Estimated by a model fitted to DFT

| crystal | functional | remark | work of interfacial separation [J m⁻²] |
|---|---|---|---|
| TiN(100)/AlP(110) | estimated r²SCAN+rVV10 | this method failed a lab check: work of separation | 0.79 |